Machine-learning estimates, not calculations

At the ML-r2SCAN+rVV10 level, orthorhombic LaYO$_3$ (100)/cubic TiCoSb (110) shows a work of separation W$_{sep}$ of 2.15 J/m².

At the ML-r2SCAN+rVV10 level, anti-ThCr2Si2-type Gd$_2$BiO$_2$ (103)/trigonal Te (10-10) (remark: this method failed a lab check: work of separation) shows a work of separation W$_{sep}$ of 0.71 J/m².

At the ML-r2SCAN+rVV10 level, cubic Ge (110)/cubic TiPtGe (100) shows a work of separation W$_{sep}$ of 2.32 J/m².

According to ML-r2SCAN+rVV10, MnP-structured IrSi (011) with a Hf (0001) overlayer (remark: this method has passed no lab check, and failed one on pairs that react) has a work of separation W$_{sep}$ of 4.4 J/m².

According to ML-r2SCAN+rVV10, sinoite-structured Si$_2$N$_2$O (010) with a RuAl (110) overlayer (remark: this method failed its lab check) has a work of separation W$_{sep}$ of 2.3 J/m².

According to ML-r2SCAN+rVV10, cubic VH$_2$ (111)/orthorhombic Ru$_2$Si (001) has a work of separation W$_{sep}$ of 3.05 J/m².

At the ML-r2SCAN+rVV10 level, rhombohedral PdCoO$_2$ (01-12)/trigonal Co$_2$AlSi$_2$ (0001) shows a work of separation W$_{sep}$ of 2.25 J/m².

At the ML-r2SCAN+rVV10 level, Immm LiC(011) on Fd-3m Ca2Nb2O7(110) shows a work of separation W$_{sep}$ of 0.8 J/m².

At the ML-r2SCAN+rVV10 level, R-3m PtTe(0001) on P6/mmm ThIr5(0001) shows a work of separation W$_{sep}$ of 2.3 J/m².

According to ML-r2SCAN+rVV10, P63/mmc Pt2Si3(0001) on P42/mnm ZnF2(110) (remark: this method failed a lab check: work of separation) has a work of separation W$_{sep}$ of 0.97 J/m².

At the ML-r2SCAN+rVV10 level, FeB-structured TiSi (001) with a Sb (0001) overlayer (remark: this method has passed no lab check, and failed one on pairs that react) shows a work of separation W$_{sep}$ of 1.02 J/m².

According to ML-r2SCAN+rVV10, cubic Nb$_3$Sn (100)/cubic ZrN (100) has a work of separation W$_{sep}$ of 2.73 J/m².

At the ML-r2SCAN+rVV10 level, P6/mmm VB2(10-12) on Pmmm KAuO2(010) (remark: this method failed a lab check: work of separation) shows a work of separation W$_{sep}$ of 2.18 J/m².

According to ML-r2SCAN+rVV10, cubic KCl (100)/cubic ZnSe (110) has a work of separation W$_{sep}$ of 0.24 J/m².

At the ML-r2SCAN+rVV10 level, cubic SrTl (110)/cubic perovskite RbGeI$_3$ (110) (remark: this method failed a lab check: work of separation) shows a work of separation W$_{sep}$ of 0.73 J/m².

According to ML-r2SCAN+rVV10, tetragonal NbRu (101)/body-centered cubic Li (110) has a work of separation W$_{sep}$ of 2.15 J/m².

At the ML-r2SCAN+rVV10 level, orthorhombic CaNb$_2$O$_4$ (010)/hexagonal K$_3$P (10-10) shows a work of separation W$_{sep}$ of 0.77 J/m².

At the ML-r2SCAN+rVV10 level, P63/mmc Mg(0001) on F-43m GaP(110) (remark: this method failed a lab check: work of separation) shows a work of separation W$_{sep}$ of 1.19 J/m².

At the ML-r2SCAN+rVV10 level, tetragonal MoSi$_2$ (001)/cubic YB$_{12}$ (110) shows a work of separation W$_{sep}$ of 3.05 J/m².

According to ML-r2SCAN+rVV10, rock salt-structured VN (001) with a Pb (111) overlayer (remark: this method has passed no lab check, and failed one on pairs that react) has a work of separation W$_{sep}$ of 0.89 J/m².

At the ML-r2SCAN+rVV10 level, matlockite-structured BiOCl (001) with a Li (110) overlayer (remark: this method failed a lab check: a work of adhesion's change between two substrates) shows a work of separation W$_{sep}$ of 0.92 J/m².

According to ML-r2SCAN+rVV10, P6/mmm SrAg5(11-21) on I4/mcm TiSb2(112) has a work of separation W$_{sep}$ of 1.76 J/m².

According to ML-r2SCAN+rVV10, Fm-3m Rb2O(111) on Fm-3m LiI(110) has a work of separation W$_{sep}$ of 0.26 J/m².

According to ML-r2SCAN+rVV10, tetragonal CdZnTe$_2$ (100) [zincblende (110)]/cubic Th$_3$P$_4$ (110) has a work of separation W$_{sep}$ of 0.9 J/m².